# Properties predicted by machine learning (not calculations)

We ran ML-DFT-r2SCAN on Al2Cr8SiCN4 (P-6m2) and found that its estimated fundamental gap including spin–orbit effects is 0.0 eV. When Tm5Ga3O12 (P63/mmc) is calculated with ML-DFT-HSE06 (remark: 4f levels left out), the estimated fundamental gap including spin–orbit effects is 4.8 eV.